Machine-learning estimates, not calculations

We ran ML-predicted r²SCAN+rVV10 on Ta(110) on Ga2O3(0001) (corundum structure) (remark: this method failed a lab check: a work of adhesion's change between two substrates) and found that its work of separation W_sep is 1.93 J/m2.

We ran ML-predicted r²SCAN+rVV10 on Ti₂AlN (0001) [P6₃/mmc] deposited on ZrSiSe (001) [P4/nmm] and found that its work of separation W_sep is 2.69 J/m2.

We ran ML-predicted r²SCAN+rVV10 on I4/mcm W2B(101) on Pm-3m AuZn(111) and found that its work of separation W_sep is 3.4 J/m2.

We ran ML-predicted r²SCAN+rVV10 on P-6m2 NbN(10-10) on R-3m RbTbS2(10-14) (remark: this method failed a lab check: work of separation) and found that its work of separation W_sep is 0.69 J/m2.

When NdAlO₃ (11-20) [R-3c] deposited on B₆P (10-11) [R-3m] is calculated with ML-predicted r²SCAN+rVV10, the work of separation W_sep is 2.32 J/m2.

When GaP (100) [F-43m] deposited on SrSb₂O₆ (10-12) [P-31m] is calculated with ML-predicted r²SCAN+rVV10, the work of separation W_sep is 1.83 J/m2.

When CoSi₂ (111) [Fm-3m] deposited on Sn (110) [I4₁/amd] is calculated with ML-predicted r²SCAN+rVV10, the work of separation W_sep is 1.72 J/m2.

When Zr₅Te₄ (110) [I4/m] deposited on HfZrO₄ (110) [P-1] [baddeleyite (110)] is calculated with ML-predicted r²SCAN+rVV10 (remark: this method failed a lab check: work of separation), the work of separation W_sep is 1.25 J/m2.

When AuZn (100) [Pm-3m] deposited on Y₂Ti₂O₇ (100) [Fd-3m] is calculated with ML-predicted r²SCAN+rVV10 (remark: this method failed a lab check: work of separation), the work of separation W_sep is 1.22 J/m2.

We ran ML-predicted r²SCAN+rVV10 on BaMoO₃ (110) [Pm-3m] deposited on BiOBr (001) [P4/nmm] (remark: this method failed a lab check: work of separation) and found that its work of separation W_sep is 0.54 J/m2.

We ran ML-predicted r²SCAN+rVV10 on the Ag (111)/VN (110) interface (remark: this method has passed no lab check, and failed one on pairs that react) and found that its work of separation W_sep is 1.95 J/m2.

We ran ML-predicted r²SCAN+rVV10 on MgSiN₂ (100) [Pna2₁] deposited on CaCN₂ (11-20) [R-3m] and found that its work of separation W_sep is 1.27 J/m2.

When I41/amd Mo2N(001) on R-3m CuAlO2(11-20) is calculated with ML-predicted r²SCAN+rVV10 (remark: this method failed a lab check: work of separation), the work of separation W_sep is 1.78 J/m2.

When CrSBr (001) [Pmmn] deposited on ThS₂ (011) [Pnma] is calculated with ML-predicted r²SCAN+rVV10, the work of separation W_sep is 0.28 J/m2.

When Nb₃Ge (110) [Pm-3n] deposited on HgCdO₂ (11-1) [C2/m] is calculated with ML-predicted r²SCAN+rVV10 (remark: this method failed a lab check: work of separation), the work of separation W_sep is 4.11 J/m2.

When NbTe₄ (100) [P4/mcc] deposited on Ag₂O (110) [Pn-3m] is calculated with ML-predicted r²SCAN+rVV10 (remark: this method failed a lab check: work of separation), the work of separation W_sep is 1.04 J/m2.

We ran ML-predicted r²SCAN+rVV10 on Hf₃AlN (001) [Cmcm] deposited on Li (110) [Im-3m] and found that its work of separation W_sep is 1.92 J/m2.

When Fddd TiGe2(010) on R-3m Y2C(0001) is calculated with ML-predicted r²SCAN+rVV10, the work of separation W_sep is 2.39 J/m2.

When Ca(111) on GeO2(101) (rutile structure) is calculated with ML-predicted r²SCAN+rVV10 (remark: this method failed a lab check: a work of adhesion's change between two substrates), the work of separation W_sep is 3.83 J/m2.

When SrTiO₃ (110) [Pm-3m] deposited on K₂SiF₆ (110) [Fm-3m] is calculated with ML-predicted r²SCAN+rVV10, the work of separation W_sep is 0.52 J/m2.

When InBi (001) [P4/nmm] deposited on Li (100) [Im-3m] is calculated with ML-predicted r²SCAN+rVV10, the work of separation W_sep is 1.25 J/m2.

We ran ML-predicted r²SCAN+rVV10 on Fm-3m Ag(110) on F-43m CdSe(110) (remark: this method failed a lab check: work of separation) and found that its work of separation W_sep is 0.9 J/m2.

We ran ML-predicted r²SCAN+rVV10 on the Zn (0001)/IrO₂ (101) interface (remark: this method has passed no lab check, and failed one on pairs that react) and found that its work of separation W_sep is 2.16 J/m2.

When Al₂TiO₅ (010) [Cmcm] deposited on CaSb₂O₆ (10-11) [P-31m] is calculated with ML-predicted r²SCAN+rVV10, the work of separation W_sep is 1.15 J/m2.